Within ML-DFT (r2SCAN), tetragonal ZrPbS₄ in I4₁/a is found to have a Debye characteristic temperature of 238 K.